Surrogate-model predictions

* fcc Pb(110) covered by monoclinic TaSb2(20-1): surrogate r²SCAN+rVV10 ideal work of separation (W_sep) 1 J m⁻²
* Pm-3m TbHg(111) on P6/mmm YB2(10-11): surrogate r²SCAN+rVV10 ideal work of separation (W_sep) 2.3 J m⁻²
* L12 ThRh3(110) covered by tetragonal Sn(100): surrogate r²SCAN+rVV10 ideal work of separation (W_sep) 3.7 J m⁻²
* cubic BN(110) covered by orthorhombic Ru2Si(010): surrogate r²SCAN+rVV10 (remark: this method failed a lab check: work of separation) ideal work of separation (W_sep) 2.1 J m⁻²
* Ir(001) deposited on Sn-terminated CaSnO3(010): surrogate r²SCAN+rVV10 (remark: this method failed a lab check: a work of adhesion's change between two substrates) separation work 2.6 J m⁻²
* rhombohedral CdCN2(11-20) covered by cubic TiN(100): surrogate r²SCAN+rVV10 (remark: this method failed a lab check: work of separation) ideal work of separation (W_sep) 0.9 J m⁻²
* rhombohedral LaAlO3(11-20) covered by tetragonal MgH2(100): surrogate r²SCAN+rVV10 ideal work of separation (W_sep) 1.9 J m⁻²
* Li(110) deposited on TaSi2(10−11): surrogate r²SCAN+rVV10 (remark: this method has passed no lab check, and failed one on pairs that react) separation work 2 J m⁻²
* hexagonal C(0001) covered by cubic Pd13Te3(100): surrogate r²SCAN+rVV10 ideal work of separation (W_sep) 0.6 J m⁻²
* P6422 TaSi2(10-11) on Fm-3m LiI(111): surrogate r²SCAN+rVV10 (remark: this method failed a lab check: work of separation) ideal work of separation (W_sep) 0.5 J m⁻²
* P-3m1 Hf2N2S(0001) on Fm-3m SrF2(111): surrogate r²SCAN+rVV10 ideal work of separation (W_sep) 0.6 J m⁻²
* Li(110) deposited on polar orthorhombic hafnia-structured ZrO2(110): surrogate r²SCAN+rVV10 (remark: this method failed a lab check: a work of adhesion's change between two substrates) separation work 1.5 J m⁻²
* orthorhombic MgTe2O5(001) covered by fcc Cu(100): surrogate r²SCAN+rVV10 (remark: this method failed a lab check: work of separation) ideal work of separation (W_sep) 0.6 J m⁻²
* Pmn21 WTe2(001) on Pnma TcP3(100): surrogate r²SCAN+rVV10 (remark: this method failed a lab check: work of separation) ideal work of separation (W_sep) 0.4 J m⁻²
* rhombohedral PrAlO3(01-12) covered by tetragonal Ba3SiO5(001): surrogate r²SCAN+rVV10 ideal work of separation (W_sep) 2.1 J m⁻²
* rhombohedral RbLaO2(0001) covered by NaTl-type LiGa(111): surrogate r²SCAN+rVV10 (remark: this method failed a lab check: work of separation) ideal work of separation (W_sep) 0.3 J m⁻²
* WC-type MoP(10-10) covered by fluorite-type DyH2(111): surrogate r²SCAN+rVV10 ideal work of separation (W_sep) 2.5 J m⁻²
* Pd(111) deposited on Sc-terminated ScB2(11−21): surrogate r²SCAN+rVV10 (remark: this method has passed no lab check, and failed one on pairs that react) separation work 3.5 J m⁻²
* Pnma SrNbO3(100) on F-43m NbFeSb(110): surrogate r²SCAN+rVV10 (remark: this method failed a lab check: work of separation) ideal work of separation (W_sep) 2.5 J m⁻²
* rhombohedral B13C2(01-15) covered by orthorhombic PtGe(001): surrogate r²SCAN+rVV10 ideal work of separation (W_sep) 2.3 J m⁻²
* wurtzite-derived Mg2PN3(100) covered by monoclinic Nb2O5(100): surrogate r²SCAN+rVV10 ideal work of separation (W_sep) 2.2 J m⁻²
* I4/mcm Ta2Ni(110) on R3c Ag3AsS3(11-20): surrogate r²SCAN+rVV10 (remark: this method failed a lab check: work of separation) ideal work of separation (W_sep) 3.2 J m⁻²
* bcc Nb(110) covered by hexagonal Pm(0001): surrogate r²SCAN+rVV10 ideal work of separation (W_sep) 2.9 J m⁻²
* rhombohedral InGaZnO4(11-20) covered by orthorhombic LaRh(010): surrogate r²SCAN+rVV10 (remark: this method failed a lab check: work of separation) ideal work of separation (W_sep) 2.7 J m⁻²
* Fd-3m YPt2(110) on F-43m GaAs(110): surrogate r²SCAN+rVV10 (remark: this method failed a lab check: work of separation) ideal work of separation (W_sep) 1.7 J m⁻²
* Cmcm YGe(010) on P-6m2 MoC(10-10): surrogate r²SCAN+rVV10 ideal work of separation (W_sep) 3 J m⁻²
* hexagonal Pd2Si(10-10) covered by hexagonal Hf3Al3C5(0001): surrogate r²SCAN+rVV10 ideal work of separation (W_sep) 3.3 J m⁻²
* Pnnm PtGe2(010) on I4/mmm KrF2(112): surrogate r²SCAN+rVV10 (remark: this method failed a lab check: work of separation) ideal work of separation (W_sep) 3.5 J m⁻²
* Im-3m Mo(111) on Pm-3m K3OI(100): surrogate r²SCAN+rVV10 (remark: this method failed a lab check: work of separation) ideal work of separation (W_sep) 1.8 J m⁻²
* hexagonal Sr(10-10) covered by cubic ScS(100): surrogate r²SCAN+rVV10 ideal work of separation (W_sep) 0.9 J m⁻²
* cubic PrB6(111) covered by rhombohedral MoB2(10-14): surrogate r²SCAN+rVV10 ideal work of separation (W_sep) 2.3 J m⁻²
* trigonal CaI2(0001) covered by orthorhombic NiGe(101): surrogate r²SCAN+rVV10 (remark: this method failed a lab check: work of separation) ideal work of separation (W_sep) 0.2 J m⁻²